CaZnTe₂ (space group P-4m2, No. 115), missing zinc atom (VZn), in the growth limit that most favours this defect by ML-r2SCAN+rVV10 with HSE06 band edges (remark: further charges may be stable) → charge-state -1 formation energy (EF at the VB maximum) 2.19 eV
zinc telluride, nitrogen-for-tellurium substitution (NTe), in the growth limit that most favours this defect by ML-r2SCAN+rVV10 with HSE06 band edges (remark: further charges may be stable) → charge-state -1 formation energy (EF at the VB maximum) 2.79 eV
trilithium heptaphosphide (space group P2₁2₁2₁, No. 19), germanium-for-phosphorus substitution (GeP), in the growth limit that most favours this defect by ML-r2SCAN with HSE06 band edges (remark: further charges may be stable) → charge-state -1 formation energy (EF at the VB maximum) 1.83 eV
RhSbS₃ (space group Pnma, No. 62), fluorine-for-sulfur substitution (FS), in the growth limit that most favours this defect by ML-r2SCAN with HSE06 band edges (remark: further charges may be stable) → charge-state -1 formation energy (EF at the VB maximum) 2.29 eV
ScInSe3 (space group Cmc21), Se on In's site, in the growth that favours it most by ML-r2SCAN+rVV10 with HSE06 band edges (remark: further charges may be stable) → charge-state -1 formation energy (EF at the VB maximum) 1.98 eV
Sr₂CdSbP (space group Cmc2₁, No. 36), tin-for-phosphorus substitution (SnP), in the growth limit that most favours this defect by ML-r2SCAN with HSE06 band edges (remark: further charges may be stable) → charge-state -1 formation energy (EF at the VB maximum) 1.25 eV
BaNdGaO4 (space group P212121), interstitial H, in the growth that favours it most by ML-r2SCAN with HSE06 band edges (remark: further charges may be stable) → charge-state -1 formation energy (EF at the VB maximum) 5.30 eV
iridium diphosphide (space group P2₁/c, No. 14), missing iridium atom (VIr), in the growth limit that most favours this defect by ML-r2SCAN with HSE06 band edges (remark: further charges may be stable) → charge-state -1 formation energy (EF at the VB maximum) 5.08 eV
Cs₂PtAs₂ (space group Cmcm, No. 63), missing cesium atom (VCs), in the growth limit that most favours this defect by ML-r2SCAN with HSE06 band edges (remark: further charges may be stable) → charge-state -1 formation energy (EF at the VB maximum) 1.19 eV
YCuOSe (space group P4/nmm, No. 129), zirconium-for-yttrium substitution (ZrY), in the growth limit that most favours this defect by ML-r2SCAN with HSE06 band edges (remark: further charges may be stable) → charge-state -1 formation energy (EF at the VB maximum) 3.34 eV
In₃SbSe₃ (space group Cm, No. 8), germanium-for-selenium substitution (GeSe), in the growth limit that most favours this defect by ML-r2SCAN+rVV10 with HSE06 band edges (remark: further charges may be stable) → charge-state -1 formation energy (EF at the VB maximum) 1.83 eV
C₁₈H₁₆N₂O (space group P-1, No. 2), chlorine-for-oxygen substitution (ClO), in the growth limit that most favours this defect by ML-r2SCAN with HSE06 band edges (remark: further charges may be stable) → charge-state -1 formation energy (EF at the VB maximum) 5.68 eV
C₁₈H₃₈N₄O₇ (space group C2, No. 5), missing oxygen atom (VO), in the growth limit that most favours this defect by ML-r2SCAN with HSE06 band edges (remark: further charges may be stable) → charge-state -1 formation energy (EF at the VB maximum) 6.79 eV
AgAl₃As₂Se₂ (space group P-4m2, No. 115), germanium-for-arsenic substitution (GeAs), in the growth limit that most favours this defect by ML-r2SCAN with HSE06 band edges (remark: further charges may be stable) → charge-state -1 formation energy (EF at the VB maximum) 1.66 eV
CaTi₂O₅ (space group Pbam, No. 55), chromium-for-oxygen substitution (CrO), in the growth limit that most favours this defect by ML-r2SCAN with HSE06 band edges (remark: further charges may be stable) → charge-state -1 formation energy (EF at the VB maximum) 5.93 eV
YV₃O₉ (space group P2₁/m, No. 11), yttrium on the vanadium site (Y_V), in the growth limit that most favours this defect by ML-r2SCAN with HSE06 band edges (remark: further charges may be stable) → charge-state -1 formation energy (EF at the VB maximum) 6.49 eV
ordered Cd₀.₁₂₅Zn₀.₈₇₅Se (space group F-43m, No. 216), lithium-for-zinc substitution (LiZn), in the growth limit that most favours this defect by ML-r2SCAN with HSE06 band edges (remark: further charges may be stable) → charge-state -1 formation energy (EF at the VB maximum) 1.05 eV
AgBi2Se3Cl (space group P21/m), F on Se's site, in the growth that favours it most by ML-r2SCAN+rVV10 with HSE06 band edges (remark: further charges may be stable) → charge-state -1 formation energy (EF at the VB maximum) 2.41 eV
calcium molybdenum oxide (space group I4₁/a, No. 88), lithium-for-calcium substitution (LiCa), in the growth limit that most favours this defect by ML-r2SCAN with HSE06 band edges (remark: further charges may be stable) → charge-state -1 formation energy (EF at the VB maximum) 3.39 eV
K₃(CO₃)F (space group R-3c, No. 167), hydrogen interstitial (Hᵢ), in the growth limit that most favours this defect by ML-r2SCAN with HSE06 band edges (remark: further charges may be stable) → charge-state -1 formation energy (EF at the VB maximum) 5.75 eV
ScP₅O₁₄ (space group C2/c, No. 15), oxygen interstitial (Oᵢ), in the growth limit that most favours this defect by ML-r2SCAN with HSE06 band edges (remark: further charges may be stable) → charge-state -1 formation energy (EF at the VB maximum) 6.02 eV
MgYTaO₅ (space group C2/c, No. 15), yttrium on the tantalum site (YTa), in the growth limit that most favours this defect by ML-r2SCAN with HSE06 band edges (remark: further charges may be stable) → charge-state -1 formation energy (EF at the VB maximum) 5.27 eV
Li₆Lu(AlO₃)₃ (space group P2₁/c, No. 14), missing oxygen atom (VO), in the growth limit that most favours this defect by ML-r2SCAN with HSE06 band edges (remark: further charges may be stable) → charge-state -1 formation energy (EF at the VB maximum) 7.57 eV
ScS₂ (space group P1, No. 1), fluorine-for-sulfur substitution (FS), in the growth limit that most favours this defect by ML-r2SCAN+rVV10 with HSE06 band edges (remark: further charges may be stable) → charge-state -1 formation energy (EF at the VB maximum) 2.70 eV
ordered In₀.₅Al₀.₅As (space group I-42d, No. 122), nickel-for-aluminum substitution (NiAl), in the growth limit that most favours this defect by ML-r2SCAN+rVV10 with HSE06 band edges (remark: further charges may be stable) → charge-state -1 formation energy (EF at the VB maximum) 2.28 eV
MgZn₂S₃ (space group Imm2, No. 44), bromine-for-sulfur substitution (BrS), in the growth limit that most favours this defect by ML-r2SCAN with HSE06 band edges (remark: further charges may be stable) → charge-state -1 formation energy (EF at the VB maximum) 5.54 eV
TiGe₂O₆ (space group C2/c, No. 15), aluminum-for-germanium substitution (AlGe), in the growth limit that most favours this defect by ML-r2SCAN with HSE06 band edges (remark: further charges may be stable) → charge-state -1 formation energy (EF at the VB maximum) 3.26 eV
CuAlGeS4 (space group I-4), interstitial H, in the growth that favours it most by ML-r2SCAN with HSE06 band edges (remark: further charges may be stable) → charge-state -1 formation energy (EF at the VB maximum) 3.64 eV
CdInPS (space group R3m, No. 160), magnesium-for-indium substitution (MgIn), in the growth limit that most favours this defect by ML-r2SCAN+rVV10 with HSE06 band edges (remark: further charges may be stable) → charge-state -1 formation energy (EF at the VB maximum) 1.99 eV
pyrochlore-type lanthanum zirconium oxide, aluminum-for-zirconium substitution (AlZr), in the growth limit that most favours this defect by ML-r2SCAN with HSE06 band edges (remark: further charges may be stable) → charge-state -1 formation energy (EF at the VB maximum) 3.37 eV
MnMgSe2 (space group Pna21), interstitial Mn, in the growth that favours it most by ML-r2SCAN with HSE06 band edges (remark: further charges may be stable) → charge-state -1 formation energy (EF at the VB maximum) 5.76 eV
CaB4O7 (space group Pmn21), Dy on Ca's site, in the growth that favours it most by ML-r2SCAN with HSE06 band edges (remark: further charges may be stable) → charge-state -1 formation energy (EF at the VB maximum) 9.52 eV